crystal  theory  remark  interfacial work of separation [J m⁻²]
F4̄3m CuBr(100)/Pm3̄m BaSnO₃(100)  ML-r2SCAN+rVV10  this method failed a lab check  0.82
Cmcm FeAl6(001) on Pm-3n Nb3Sn(110), fit 4  ML-r2SCAN+rVV10  this method failed a lab check  4.47